{"compound": "rhombohedral La₈Si₃Te₄S", "space_group": "#166", "method": "ML-r2SCAN+rVV10", "plasma energy ħω_p [eV]": 2.82}
{"compound": "tetragonal TbHfPb", "space_group": "#139", "method": "ML-r2SCAN+rVV10", "plasma energy ħω_p [eV]": 2.91}
{"compound": "Hf2ZrRu3", "space_group": "P4/mmm", "method": "ML-r²SCAN", "plasma energy ħω_p [eV]": 4.29}
{"compound": "hexagonal CeNiGe", "space_group": "#194", "method": "ML-r²SCAN", "plasma energy ħω_p [eV]": 2.59}
{"compound": "Rb6Mn3Ni3Bi4S17", "space_group": "Pm", "method": "ML-r2SCAN+rVV10", "plasma energy ħω_p [eV]": 0.60}
{"compound": "monoclinic Sr₂Y₂Ga₄CoRu₃", "space_group": "#8", "method": "ML-r²SCAN", "plasma energy ħω_p [eV]": 2.50}
{"compound": "tetragonal La₂Sn₄Te₆Pt₆Rh₃", "space_group": "#115", "method": "ML-r²SCAN", "plasma energy ħω_p [eV]": 2.88}
{"compound": "TiAgHf4", "space_group": "C2/m", "method": "ML-r²SCAN", "plasma energy ħω_p [eV]": 2.95}
{"compound": "orthorhombic SrPd₂Ga₃", "space_group": "#63", "method": "ML-r²SCAN", "plasma energy ħω_p [eV]": 3.79}
{"compound": "BaCa4Zn2", "space_group": "Cmmm", "method": "ML-r²SCAN", "plasma energy ħω_p [eV]": 3.12}
{"compound": "Fr2La6Y3Tl", "space_group": "Cm", "method": "ML-r2SCAN, from the Fermi surface", "mean plasma energy ħω_p [eV]": 1.58}
{"compound": "hexagonal Nb₅Mg₃", "space_group": "#193", "method": "ML-r²SCAN", "plasma energy ħω_p [eV]": 2.60}
{"compound": "hexagonal CaNi₃Ge₂", "space_group": "#194", "method": "ML-r²SCAN", "plasma energy ħω_p [eV]": 5.09}
{"compound": "monoclinic Fr₂Sb₃Te₆", "space_group": "#12", "method": "ML-r²SCAN", "r2SCAN plasma frequency [eV]": 1.78}
{"compound": "hexagonal SrAlSn", "space_group": "#194", "method": "ML-r²SCAN", "plasma energy ħω_p [eV]": 2.09}
{"compound": "orthorhombic Ca₃In₄O", "space_group": "#63", "method": "ML-r²SCAN", "plasma energy ħω_p [eV]": 2.62}
{"compound": "orthorhombic Y₃Pd₄Ga₄", "space_group": "#71", "method": "ML-r²SCAN", "plasma energy ħω_p [eV]": 4.00}
{"compound": "orthorhombic Co₂CrSb", "space_group": "#59", "method": "ML-r²SCAN", "plasma energy ħω_p [eV]": 2.41}
{"compound": "orthorhombic ErGa₄", "space_group": "#74", "method": "ML-r2SCAN, from the Fermi surface", "mean plasma energy ħω_p [eV]": 4.91}
{"compound": "monoclinic Pr₂Sm₉Zn₂₁Ni₁₂Hg₁₂", "space_group": "#6", "method": "ML-r²SCAN", "plasma energy ħω_p [eV]": 2.80}
{"compound": "monoclinic Mg₄Nb₂In₃CuRh₁₀", "space_group": "#6", "method": "ML-r²SCAN", "plasma energy ħω_p [eV]": 2.82}
{"compound": "Hf6CoSn2", "space_group": "P-62m", "method": "ML-r²SCAN", "plasma energy ħω_p [eV]": 3.74}
{"compound": "MgNi9In2", "space_group": "C2/m", "method": "ML-r²SCAN", "plasma energy ħω_p [eV]": 3.97}
{"compound": "LaY3Mg30AgRh3", "space_group": "P2/m", "method": "ML-r²SCAN", "plasma energy ħω_p [eV]": 3.03}